{"formula": "RbBeNbO4", "sg": "P31c", "xc": "ML-r2SCAN", "effective mass of electrons [m₀]": 2.65}
{"formula": "Na3BiCl6", "sg": "C2", "xc": "ML-r²SCAN+rVV10", "effective mass of electrons [m₀]": 1.74}